Within ML-r2SCAN, crystalline Mn/a-SiO2 (remark: a learned potential made the glass) is found to have an unrelaxed Wad of 1.62 J/m².

The (11-1) facet of dilead molybdate (Pb2MoO5) (space group C2/m, #12) was studied in ML-r2SCAN, where its E_vac − E_VBM equals 5.49 eV.

ZnScGaO4 (space group P4322) was studied in ML-HSE06, where its estimated bandgap equals 4.73 eV.

Within ML-r2SCANh, pyrochlore terbium stannate is found to have a static εr of 17.5.